Surrogate-model predictions

Q: What does surrogate HSE06 give for the Cl_i defect directly beside Mn on the Ga sublattice in α-GaN?
A: The binding energy at E_F = mid-gap is 1.33 eV.

Q: What does ML-estimated HSE06 give for Cl on the S sublattice with the F_i defect as its nearest neighbour in 2H-MoS2 (P63/mmc)?
A: The binding energy of the neutral pair is 1.62 eV.

Q: What does ML-predicted HSE06 give for S on the O sublattice in the first coordination shell of Sc substituting for Si in quartz (SiO2) (P3221)?
A: The binding energy of the complex formed via S_O(+2) + Sc_Si(+1) + h⁺ → S_O–Sc_Si(+4) is 4.94 eV.

Q: What does surrogate HSE06 give for a nearest-neighbor pair of interstitial Fe and a Cl_i interstitial in zinc-blende InP?
A: The energy gain upon Cl_i(+1) + Fe_i(+1) → Cl_i–Fe_i(+2) is 0.09 eV.

Task: estimate the ML-HSE06 result for the nearest-neighbour configuration of the Al monovacancy and one As atom in place of a host Al atom in wurtzite AlN (P63mc).
Answer: binding energy of the pair in charge state +2 0.62 eV

Q: What does ML-HSE06 give for Zr substituting for Hf adjacent to substitutional Se on the O site in monoclinic HfO2 (P21/c)?
A: The binding energy of the pair in charge state +4 is 0.05 eV.

Task: estimate the estimated HSE06 result for a nearest-neighbor pair of a Zn atom occupying an Al site and Ag replacing an Al atom in alpha-Al2O3 (R-3c).
Answer: binding energy (positive if they attract) (Fermi level at the valence band's top) -0.17 eV

Task: estimate the ML-HSE06 result for the S_C-Cr_i complex in diamond.
Answer: pair binding energy at total charge +1 2.5 eV

Task: estimate the surrogate HSE06 result for a Mo atom occupying a Si site next to Sc replacing a Zr atom in zircon (ZrSiO4).
Answer: binding energy (positive if they attract) (Fermi level at mid-gap) 0.64 eV

Task: estimate the surrogate HSE06 result for the Hf-on-B substitution immediately neighbouring Ta at a site normally held by B in cubic BN.
Answer: pair binding energy (Hf_B(+1) + Ta_B(+1) → Hf_B–Ta_B(+2)) -0.03 eV

Q: What does ML-estimated HSE06 give for Li at a Ga site paired with interstitial Ga in beta-Ga2O3?
A: The binding energy (attraction positive) for Li_Ga(-2) + Ga_i(+3) → Li_Ga–Ga_i(+1) is 4.16 eV.

Q: What does estimated HSE06 give for Y at a site normally held by Zn adjacent to a single Ba atom replacing Zn in InGaZnO4 (P2/m) (an ordered alloy)?
A: The binding energy for Ba_Zn(+1) + Y_Zn(+1) → Ba_Zn–Y_Zn(+2) is -0.12 eV.

Q: What does ML-predicted HSE06 give for an O_Si substitution next to a Cu atom at an interstitial site in diamond cubic Si (Fd-3m)?
A: The complex binding energy, O_Si(0) + Cu_i(0) → O_Si–Cu_i(0) is 1.51 eV.

Q: What does ML-predicted HSE06 give for the first-neighbour pair formed by one Ca atom in place of a host Zr atom and the Fe_i defect in monoclinic ZrO2 (P21/c)?
A: The binding energy at E_F = mid-gap is 0.94 eV.

Task: estimate the surrogate HSE06 result for the first-neighbour pair formed by Li on the Mg sublattice and a single N atom replacing O in rock-salt MgO.
Answer: neutral-state association energy 1.56 eV

Q: What does estimated HSE06 give for the Hf_Si-Te_N pair in β-Si3N4?
A: The energy gain upon Hf_Si(0) + Te_N(-1) → Hf_Si–Te_N(-1) is 1.74 eV.

Q: What does estimated HSE06 give for a complex of substitutional selenium on the tellurium sublattice and a V_Zn vacancy in ZnTe (F-43m)?
A: The binding energy (positive if they attract) (Se_Te(0) + v_Zn(0) → Se_Te–v_Zn(0)) is 0.25 eV.

Task: estimate the ML-HSE06 result for the nearest-neighbour pair of a single W atom replacing La and substitutional F on the O site in rhombohedral LaAlO3.
Answer: binding energy for F_O(+1) + W_La(-2) + e⁻ → F_O–W_La(-2) 0.67 eV

Q: What does ML-estimated HSE06 give for a complex of Cr at an interstitial site and Be at an interstitial site at nearest-neighbour separation in rutile GeO2?
A: The stabilization energy of the pair in Be_i(+2) + Cr_i(+2) → Be_i–Cr_i(+4) is -0.97 eV.

Task: estimate the ML-predicted HSE06 result for a vacancy left by a missing La atom adjacent to the C_O substitutional defect in hexagonal La2O3.
Answer: binding energy (positive if they attract) (C_O(+2) + v_La(-3) → C_O–v_La(-1)) 2.27 eV

Q: What does ML-estimated HSE06 give for Ge substituting for Sn with the Na_i defect as its nearest neighbour in rutile SnO2?
A: The binding energy of the pair in charge state +1 is 0.18 eV.

Task: estimate the ML-HSE06 result for F on C's site next to F on Si's site in 4H-SiC.
Answer: binding energy (positive if they attract) (F_C(0) + F_Si(-1) → F_C–F_Si(-1)) 4.57 eV

Task: estimate the ML-HSE06 result for Ba on In's site next to P on O's site in bixbyite In2O3 (Ia-3).
Answer: energy gain upon Ba_In(-1) + P_O(+1) → Ba_In–P_O(0) 0.79 eV

Task: estimate the ML-predicted HSE06 result for Bi substituting for Ge and one Te atom in place of a host Ge atom side by side in diamond-cubic Ge.
Answer: binding energy of the complex formed via Bi_Ge(+1) + Te_Ge(+2) + 2 e⁻ → Bi_Ge–Te_Ge(+1) 0.33 eV

Q: What does surrogate HSE06 give for the Al vacancy beside F replacing an As atom in zinc-blende AlAs?
A: The defect-pair binding energy for F_As(+1) + v_Al(-1) → F_As–v_Al(0) is 2.68 eV.

Task: estimate the ML-predicted HSE06 result for a Zr_Sr substitution beside substitutional Cl on the O sublattice in tetragonal SrTiO3.
Answer: pair binding energy at total charge +1 0.1 eV

Q: What does ML-HSE06 give for the S_F substitutional defect adjacent to the Cl-on-F substitution in CaF2 (Fm-3m)?
A: The binding energy (positive if they attract) (Cl_F(0) + S_F(+1) → Cl_F–S_F(+1)) is 1.48 eV.